compound & symmetry & system & method & remark & result \\
\hline
amorphous Si60B24Al10Zn6 oxide & - & - & ML-r²SCAN with HSE06's shift & a learned potential made the glass; this method failed a lab check & estimated optical band gap Eg from the Tauc plot 6.55 eV \\
In2AlP3 & I-4m2 & (103) facet & ML-r2SCAN & - & surface energy γ 0.87 J/m2 \\